RaSr<sub>2</sub>O<sub>3</sub> (radium strontium oxide) in P-3m1, trigonal, (10-12) facet by ML-r2SCAN meta-GGA => VBM depth below vacuum 3.4 eV
ScSb(100) (Fm-3m) on a CaSnO<sub>3</sub>(001) (Pnma) substrate by ML-r2SCAN+rVV10 (remark: this method failed a lab check) => interface separation energy 1.6 J m⁻²